Calculated results with some random noise added

| formula | space group | system | method | remark | result |
|---|---|---|---|---|---|
| α-quartz SiO2 | - | S on O's site next to S on O's site | approximate HSE06 | - | transition level above valence band (+2/+1) 1.45 eV |
| rutile SnO2 | - | tantalum atom occupying a tin site next to a vacant tin site | approximate HSE06 | Ta_Sn–v_Sn(+2) can rearrange into a lower defect; the host may rearrange around Ta_Sn–v_Sn(+2); a lower state of Ta_Sn–v_Sn(+2) may be missing; Ta_Sn–v_Sn(+1) can rearrange into a lower defect; the host may rearrange around Ta_Sn–v_Sn(+1); Ta_Sn–v_Sn can rearrange into a lower defect | +2/+1 charge-state transition energy above the VBM 0.97 eV |
| Si3N4 | P63/m | interstitial H diffusion, β-phase, charge +1 | approximate HSE06 | - | activation energy for migration (along [0 0 1]) 1.02 eV |
| beta-Ga2O3 | C2/m | zirconium in place of one gallium atom beside lithium at a gallium site | approximate HSE06 | - | energy of the 0/-1 transition above the valence band top 1.41 eV |